Estimated by a model fitted to DFT

β-Ga2O3, interstitial H next to interstitial Li / surrogate HSE06 / charge-neutral pair binding energy: 0.03 eV
crystalline InGaZnO4, with Ga and Zn ordered in rows, Re at a site normally held by In and Y occupying one In site on neighbouring sites / ML-HSE06 / binding energy (positive if they attract) (Re_In(+4) + Y_In(0) → Re_In–Y_In(+4)): 0.05 eV
wurtzite AlN, C on N's site next to interstitial Fe / surrogate HSE06 / binding energy (positive if they attract) (C_N(-1) + Fe_i(+1) → C_N–Fe_i(0)): 1.21 eV
wurtzite GaN, F on N's site next to interstitial Be / ML-HSE06 / binding energy in the neutral charge state: 1.22 eV
zinc-blende AlAs, nearest-neighbor pair of a vacancy on the aluminum site and the aluminum vacancy / estimated HSE06 / pair binding energy for a Fermi level at the valence band's top: 0.9 eV
diamond cubic Si (space group Fd-3m), S at a site normally held by Si immediately neighbouring the Ag-on-Si substitution / estimated HSE06 / neutral binding energy: 2.43 eV
anatase TiO2 (space group I41/amd), complex of Na in place of one Ti atom and a missing Ti atom / surrogate HSE06 / Fermi-level-dependent binding energy at the conduction band's bottom: -0.76 eV
4H-SiC, O on the C sublattice directly beside a single Ni interstitial / surrogate HSE06 / charge-conserving binding energy for O_C(0) + Ni_i(-1) → O_C–Ni_i(-1): 1.39 eV
HfO2 (space group Pca21), Li on Hf's site next to a vacancy of O / ML-predicted HSE06 / binding energy associated with Li_Hf(0) + v_O(+2) → Li_Hf–v_O(+2): 1.37 eV
cubic diamond (C), C vacancy beside a Ge_C substitution / ML-predicted HSE06 / Fermi-level-dependent binding energy at mid-gap: 6.71 eV
β-Si3N4 (space group P63/m), magnesium substituting for silicon paired with scandium in place of one silicon atom / ML-predicted HSE06 / association energy for Mg_Si(0) + Sc_Si(0) → Mg_Si–Sc_Si(0): 0.87 eV
zinc-blende GaP, nearest-neighbour configuration of the Ga monovacancy and a vacancy left by a missing Ga atom / surrogate HSE06 / energy lowering upon pairing, v_Ga(-3) + v_Ga(-2) → v_Ga–v_Ga(-5): -1.47 eV
h-BN (space group P63/mmc), Si on B's site next to interstitial Cr / ML-HSE06 / binding energy (positive if they attract) (between neutral defects): 2.16 eV
B1 MgO, Li_Mg substitution paired with interstitial manganese / ML-predicted HSE06 / binding energy (Fermi level at mid-gap): 1.35 eV
2H-MoS2 (space group P63/mmc), Mo on S's site next to Sn on Mo's site / ML-HSE06 / pair binding energy for a Fermi level at the valence band's top: 0.95 eV
zinc blende SiGe, pair made of potassium substituting for silicon and vanadium substituting for silicon, ordered alloy phase / ML-DFT-HSE06 / complex binding energy (K_Si (q = +1) + vanadium_Si (q = 0) -> (K_Si–vanadium_Si) (q = +1), positive = bound): 0.41 eV
wurtzite ZnO, Ag_Zn substitutional defect with K at a site normally held by Zn as its nearest neighbour / ML-predicted HSE06 / complex binding energy for total charge -2: -0.37 eV
zinc-blende GaAs, O on As's site next to Re on Ga's site / estimated HSE06 / binding energy (positive if they attract) (O_As(+1) + Re_Ga(0) → O_As–Re_Ga(+1)): 0.71 eV
m-ZrO2, La on Zr's site next to W on Zr's site / ML-predicted HSE06 / binding energy associated with La_Zr(-1) + W_Zr(+2) → La_Zr–W_Zr(+1): 0.67 eV
corundum (alumina), complex formed by a substitutional Ge impurity at the Al site and the vanadium interstitial / ML-hybrid DFT (HSE06) / pair binding energy (neutral pair from neutral constituents, energy released on pairing): 2.78 eV
HfZrO4 (space group Pc), zinc replacing a hafnium atom paired with the hafnium vacancy, an ordered alloy / ML-HSE06 / binding energy of the -1 complex: 1.06 eV
fluorite CaF2, nearest-neighbor pair of yttrium in place of one calcium atom and substitutional carbon on the fluorine sublattice / ML-estimated HSE06 / fixed-charge binding energy for C_F(+3) + Y_Ca(+1) → C_F–Y_Ca(+4): -1.01 eV
rutile GeO2, B substituting for Ge directly beside the Se-on-O substitution / ML-predicted HSE06 / complex binding energy, B_Ge(-1) + Se_O(0) → B_Ge–Se_O(-1): 0.88 eV
rutile SnO2 (space group P42/mnm), one Fe atom in an interstitial position next to one Na atom in place of a host Sn atom / estimated HSE06 / pair binding energy at total charge +2: 3.16 eV
2H-WS2 (space group P63/mmc), nearest-neighbour configuration of the H interstitial and Mg on the W sublattice / estimated HSE06 / neutral-state association energy: 2.04 eV
bixbyite In2O3 (space group Ia-3), Ga_In-La_In complex / ML-HSE06 / binding energy with the Fermi level at mid-gap: 0.16 eV
tetragonal SrTiO3, interstitial Cr with Al on the Ti sublattice as its nearest neighbour / ML-HSE06 / binding energy of the +2 complex: 0.5 eV